A fitted model's guesses for materials that may not exist (not calculations)

Task: estimate the ML-r²SCAN result for BiLu<sub>2</sub>O<sub>2</sub> [I4/mmm].
Answer: C66 63 GPa